* orthorhombic Na2CuO2 (Immm, orthorhombic): ML-HSE06 predicted energy band gap 3.21 eV
* ZnZrN2 (R-3m): ML-GW (G₀W₀@r2SCAN) predicted energy band gap 2.57 eV
* rhombohedral CdScSe3 (R3, rhombohedral): ML-HSE06 predicted energy band gap 0.11 eV
* orthorhombic Tl2C2O4 (Pbam, orthorhombic): ML-HSE06 predicted energy band gap 3.54 eV
* Ag2TeO4 (Pbcn): ML-HSE06 predicted energy band gap 1.26 eV
* rhombohedral PrRhO3 (R-3, rhombohedral): ML-GW (G₀W₀@r2SCAN) (remark: 4f levels left out) predicted energy band gap 2.36 eV
* monoclinic ZnSb4O9 (P2/c, monoclinic): ML-HSE06 predicted energy band gap 3.50 eV
* K2CuPd3F10 (Cmcm): ML-HSE06 predicted energy band gap 2.85 eV
* triclinic CuCd4O5 (P-1, triclinic): ML-HSE06 predicted energy band gap 1.39 eV
* trigonal SrMnSbO6 (P-31c, trigonal): ML-HSE06 predicted energy band gap 0.00 eV
* MgCa2O3(O2) (Cmcm): ML-HSE06 predicted energy band gap 4.68 eV
* K3La2Al3Bi2Te6S6 (P21/c): ML-HSE06 predicted energy band gap 2.05 eV